Machine-learning estimates, not calculations

ML-predicted r²SCAN+rVV10 predicts that TcP3(100) [Pnma] covered by CaMoO4(001) [I4_1/a] has an interface separation energy of 0.42 J/m2.